Formula; Space group; Functional; Remark; Result
(221)-oriented FeP2 surface; Pnnm; ML-DFT-r2SCAN; -; energy of occupied surface states above the valence band maximum 0.399 eV
K12Mg11Mn2In4O4; Cm; ML-r2SCAN+U; -; C12 12 GPa
glassy Ni0.88N0.06P0.06; -; ML-DFT-r2SCAN; a learned potential made the glass; mean coordination number 11.8
RbAsH; C2/m; ML-r2SCAN + SOC; -; k-linear spin-splitting coefficient of the valence band 0.0000 eV Å
ZrTiMnO6; P2/c; ML-r2SCAN+U; -; maximum on-site magnetic moment 2.58 Bohr magnetons
CaScGa; C2/m; ML-DFT-r2SCAN; -; product of resistivity and electron mean free path along the most favourable axis 27.0 ×10⁻¹⁶ Ω m²
Sr14Ca36Ga3Ag4Pd22; Im-3; ML-DFT-r2SCAN; -; average interband contribution to Im(ε) in the 800–2500 nm range 34.4
Sn2CoF9; C2/m; ML-r2SCAN+U shifted to the HSE06 gap; -; ideal PCE at 0.5 μm absorber thickness (direct transitions only) 2.5 %